Estimates, from a fitted model

Columns: ML-estimated heat of formation [eV atom⁻¹]; ML-estimated melting point [kelvins]
Ir4Mn6O26Y4Zr3: -2.5 1700
NaH3F4: -2.0 330
RbBrO2F2: -1.2 480
KClO2F2: -1.1 380
MgBi2O4: -1.7 1300
Hf7P4: -1.2 2500
Au2LiNi: -0.25 1200
Fe2(SeO4)3(H2O)9: -1.0 510
Zr3Fe2: -0.20 1500
BaTb2O4 (No. 62): -3.6 2300
Y5Pt2 (No. 15): -0.8 1600
Ti2Rh3 (No. 129): -0.75 1800
HoTlTe2: -1.1 1500
Zr3Ge: -0.62 2000
Cu2S5 (No. 62): -0.11 760
SnV2S7: -0.71 1000
Sb2F3: -1.8 610
Zn0.703Fe0.0494Cu0.1976Ir0.05: -0.14 1000
Pr2Lu4Cu4O13: -2.7 1900
BaVF7: -3.3 760
Nb3Rh0.61Al0.39: -0.27 2000
PrBi2SeBr7: -1.2 760
Cu3Sb: -0.03 1000
Ta2S3O14: -2.0 1000
AgGe2: 0.10 710
EuOF: -3.8 2100
Fe8LiO32Rb3S6: -1.8 1100
CeSnF7: -3.5 1100
KDyF4: -4.0 1300
NaMn2BrO7: -1.3 960
Yb3VO7: -3.4 2200
Lu0.7Sm0.3VO4: -3.1 2000